These calculated values have been blurred a little, so none is exact.

Next is interstitial F at the Si/Si$_{0.75}$Ge$_{0.25}$(001) interface (1.66×10¹⁴ per cm²) (remark: the alloy is an ordered stand-in), where approximate r²SCAN puts the segregation energy (from the interior of Si0.75Ge0.25) at about -0.1 eV.
When Cu as an interstitial at the interface of In0.25Ga0.75As on GaAs(001) (1.56×10¹⁴ per cm²) is treated with approximate r²SCAN, the segregation energy (from the interior of GaAs) is about -0.1 eV.
For P in place of As at the interface of AlAs on GaAs(001) (1.56×10¹⁴ per cm²), the approximate HSE segregation energy (from the interior of AlAs) is 0.0 eV.
Checked the approximate HSE segregation energy (from the interior of GaAs) for bismuth occupying the arsenic site at the boundary between the AlAs layer and the underlying GaAs(001) (1.56×10¹⁴ per cm²) and got -0.01 eV.
When a substitutional Sn impurity (Al or Ga site) at the AlAs/GaAs(001) interface (0.78×10¹⁴ per cm²) is treated with approximate r²SCAN, the segregation energy (from the interior of GaAs) is 0.06 eV.
The entry for interstitial lithium at the interface of Si$_{0.5}$Ge$_{0.5}$ grown on (001)-oriented silicon (1.69×10¹⁴ per cm²) (remark: the alloy is an ordered stand-in) records the approximate HSE segregation energy (from the interior of Si0.5Ge0.5) as 0.01 eV.
The approximate r²SCAN value of the segregation energy (from the interior of In0.5Ga0.5P) for Te in place of As or P at the interface of In0.5Ga0.5P on GaAs(001) (0.78×10¹⁴ per cm²) is -0.05 eV.
The approximate HSE data give the segregation energy (from the interior of Si) for Si$_{0.75}$Ge$_{0.25}$ on (110) Si with Pb substitution for either Ge or Si at the interface (1.19×10¹⁴ per cm²) (remark: the alloy is an ordered stand-in) as about -0.01 eV.
Modelling Si$_{0.75}$Ge$_{0.25}$ on (001) Si with Tl substitution for either Ge or Si at the interface (1.69×10¹⁴ per cm²) (remark: the alloy is an ordered stand-in) with approximate HSE, one finds that the segregation energy (from the interior of Si) is -0.12 eV.
The approximate r²SCAN data give the segregation energy (from the interior of GaAs) for Li as an interstitial at the interface of GaAs on Ge(110) (1.46×10¹⁴ per cm²) as -0.04 eV.
Density functional theory with approximate r²SCAN puts the segregation energy (from the interior of Ge) for substitutional Se on Ge or Si sites at the Si$_{0.5}$Ge$_{0.5}$/Ge(001) interface (0.78×10¹⁴ per cm²) (remark: the alloy is an ordered stand-in) at -0.12 eV.
With approximate HSE, the segregation energy (from the interior of Si) for S in place of Si at the interface of GaP on Si(001) (1.69×10¹⁴ per cm²) is -0.32 eV.
The short answer is that the approximate HSE segregation energy (from the interior of Si) for substitutional S on Ge or Si sites at the Ge/Si(001) interface (1.69×10¹⁴ per cm²) is about -0.02 eV.
The approximate HSE functional places the segregation energy (from the interior of Si0.75Ge0.25) for Zn in place of Ge or Si at the interface of Si0.75Ge0.25 on Si(110) (1.19×10¹⁴ per cm²) (remark: the alloy is an ordered stand-in) at 0.1 eV.
The approximate HSE functional places the segregation energy (from the interior of In0.5Ga0.5As) for a substitutional Ge impurity (Ga or In site) at the In$_{0.5}$Ga$_{0.5}$As/InP(001) interface (1.43×10¹⁴ per cm²) at about 0.02 eV.
